{"compound": "K2Hf(PO4)2", "space_group": "#147", "method": "ML-DFT (r2SCAN)", "vib. free energy (298 K) [meV atom⁻¹]": 47}
{"compound": "Sr2PbZrO6", "space_group": "#14", "method": "ML-r2SCAN shifted to the HSE06 gap", "direct absorption edge (α = 10 μm⁻¹) [eV]": 4.42}
{"compound": "ScMgZr2", "space_group": "P4mm", "method": "ML-DFT (r2SCAN)", "plasmonic figure of merit −ε′/ε″ at 633 nm": 0.28}
{"compound": "amorphous Al0.7Ge0.21Si0.09OxNy (N/(N+O) = 0.54)", "method": "ML-r2SCAN+rVV10", "remark": "a learned potential made the glass", "mean number of nearest neighbours around a cation": 4.28}
{"compound": "Cu4Ge2Se3S3", "space_group": "Cmc21", "method": "ML-DFT (r2SCAN)", "maximum shear piezoelectric coefficient d [pC/N]": 1.67}
{"compound": "Ba2ZnSnO5", "space_group": "#36", "method": "ML-r2SCAN shifted to the HSE06 gap", "birefringence in the long-wavelength limit": 0.055}
{"compound": "Ca5Sb3Cl", "space_group": "#140", "method": "ML-r2SCAN+rVV10", "electron DOS effective mass [m_0]": 1.31}
{"compound": "CsInPo2", "space_group": "#140", "method": "ML-r2SCAN+rVV10", "effective mass of electrons in the (001) plane [m_0]": 0.281}
{"compound": "Fe2PdSi", "space_group": "F-43m", "method": "ML-DFT (r2SCAN)", "V/N [Å³ per atom]": 12.5}
{"compound": "SrAgAs", "space_group": "#229", "method": "ML-r2SCAN+rVV10 shifted to the HSE06 gap", "ideal solar cell efficiency η (thickness L = 0.5 μm, direct absorption) [%]": 16.6}
{"compound": "Rb2Fe2O(AlO3)2", "space_group": "#150", "method": "ML-r2SCAN+U", "predicted dE_g/d ln V [eV]": -0.53}
{"compound": "AgIn3Sn", "space_group": "#69", "method": "ML-DFT (r2SCAN)", "CIELAB lightness": 93.8}
{"compound": "Y12Co6Sn", "space_group": "#204", "method": "ML-DFT (r2SCAN)", "P(EF) [%]": 6}
{"compound": "Hg6As2PAu3S12", "space_group": "#31", "method": "ML-DFT (r2SCAN)", "mass density [g/cm^3]": 6.84}
{"compound": "Ag2CuSbS4", "space_group": "I-4", "method": "ML-DFT (r2SCAN)", "predicted minimum direct energy gap [eV]": 0.22}
{"compound": "Ti3Sn7O20", "space_group": "#65", "system": "antisite titanium on the tin sublattice (TiSn), at the allowed chemical potentials that minimize its formation energy", "method": "ML-r2SCAN with HSE06 band edges", "remark": "further charges may be stable", "formation energy E_f of the defect with charge 0 for a Fermi level at the top of the valence band [eV]": 0.05}